Estimates, from a fitted model

Lab notebook, p. 12: the uranium copper oxide UCuO4, ML-estimated formation enthalpy = -2.43 eV/atom